Q: What does ML-r²SCAN give for a (001)-oriented surface of triclinic ZnGa₂SeS₃ (space group #1)?
A: The ionisation energy is 6.18 eV.

Task: estimate the ML-r2SCAN+rVV10 result for a (201)-oriented surface of tetragonal KLiAgSbS₄ (space group #113).
Answer: ionisation energy 5.15 eV

Task: estimate the ML-r2SCAN+rVV10 result for the (110) surface of CsRbSe3 (space group Cmc21).
Answer: ionisation energy 3.88 eV

Q: What does ML-r²SCAN give for the (11-24) surface of KCoTe (space group P63/mmc)?
A: The ionisation energy is 3.34 eV.

Q: What does ML-PBEsol give for the (110) surface of Mg2SiO4 (space group P4122)?
A: The ionisation energy is 5.83 eV.

Task: estimate the ML-r²SCAN result for a (101̄0)-oriented surface of hexagonal Rb₂Si₄Se₉ (space group #176).
Answer: ionisation energy 5.07 eV

Task: estimate the ML-r²SCAN result for the (001) surface of NaAlH4 (space group I41/a).
Answer: ionisation energy 6.74 eV

Task: estimate the ML-r²SCAN result for the (11-1) surface of LiCu2SbO4 (space group C2/c).
Answer: ionisation energy 4.86 eV

Q: What does ML-r²SCAN give for a (010)-oriented surface of orthorhombic CsYZnTe₃ (space group #63)?
A: The ionisation energy is 2.83 eV.

Q: What does ML-r²SCAN give for the (112) surface of CaNdInO4 (space group I4mm) (remark: 4f levels left out)?
A: The ionisation energy is 5.40 eV.

Q: What does ML-r²SCAN give for the (0001) surface of Al2Cr3O12 (space group R-3)?
A: The ionisation energy is 8.63 eV.

Task: estimate the ML-r2SCAN+rVV10 result for the (01-11) surface of HgBe4Te4S (space group R3m).
Answer: ionisation energy 5.45 eV

Task: estimate the ML-r²SCAN result for a (100)-oriented surface of orthorhombic MgCd₂Se₂S (space group #36).
Answer: ionisation energy 6.47 eV

Task: estimate the ML-r²SCAN result for the (100) surface of AgBF4 (space group I-4).
Answer: ionisation energy 8.21 eV

Q: What does ML-r²SCAN give for a (110)-oriented surface of orthorhombic YBiO₃ (space group #63)?
A: The ionisation energy is 5.16 eV.

Q: What does ML-r²SCAN give for a (120)-oriented surface of orthorhombic Cd₂SeO (space group #33)?
A: The ionisation energy is 5.92 eV.

Q: What does ML-r²SCAN give for a (001)-oriented surface of monoclinic Cu₆SiGe₃Se₁₁ (space group #8)?
A: The ionisation energy is 4.97 eV.

Task: estimate the ML-r2SCAN+rVV10 result for the (10-1) surface of Tl2SnF4 (space group P21/m).
Answer: ionisation energy 5.30 eV

Q: What does ML-r²SCAN give for a (101)-oriented surface of orthorhombic BeAl₃GeN₅ (space group #20)?
A: The ionisation energy is 5.73 eV.

Q: What does ML-r²SCAN give for the (111) surface of SrLaGaTiO6 (space group P21/m)?
A: The ionisation energy is 6.19 eV.

Task: estimate the ML-r2SCAN+rVV10 result for the (001) surface of LiGaGe2Si5Sb2 (space group P21/m).
Answer: ionisation energy 3.31 eV

Task: estimate the ML-r²SCAN result for a (311)-oriented surface of cubic Cu₃TaSe₂S₂ (space group #216).
Answer: ionisation energy 4.86 eV

Task: estimate the ML-r²SCAN result for a (101̄1)-oriented surface of hexagonal Sc₂ZnHo₂O₇ (space group #186) (remark: 4f levels left out).
Answer: ionisation energy 5.46 eV

Task: estimate the ML-r²SCAN result for a (110)-oriented surface of triclinic ZnIn₈Cu₇Bi₁₆O₄₈ (space group #2).
Answer: ionisation energy 5.33 eV

Q: What does ML-r²SCAN give for a (101̄)-oriented surface of monoclinic Li₂Ba₂HfSe₅ (space group #12)?
A: The ionisation energy is 4.96 eV.

Q: What does ML-r²SCAN give for a (11̄1)-oriented surface of triclinic ordered ZnSi₀.₆Sn₀.₄N₂ (space group #2)?
A: The ionisation energy is 5.30 eV.

Q: What does ML-r²SCAN give for a (312̄)-oriented surface of monoclinic Si₂B₂O₇ (space group #12)?
A: The ionisation energy is 7.79 eV.

Q: What does ML-r2SCAN+rVV10 give for the (100) surface of IrSbTe (space group P213)?
A: The ionisation energy is 5.03 eV.

Task: estimate the ML-r2SCAN+rVV10 result for the (100) surface of Ca2Ta2O7 (space group Pmma).
Answer: ionisation energy 5.98 eV

Task: estimate the ML-r²SCAN result for a (201̄)-oriented surface of monoclinic Sc₃Cu₃O₈ (space group #4).
Answer: ionisation energy 5.68 eV

Task: estimate the ML-r²SCAN result for a (010)-oriented surface of orthorhombic Ag₂MgPSSe₃ (space group #31).
Answer: ionisation energy 5.31 eV

Task: estimate the ML-r²SCAN result for a (001)-oriented surface of monoclinic Al₅IrSi₃O₁₅ (space group #11).
Answer: ionisation energy 6.46 eV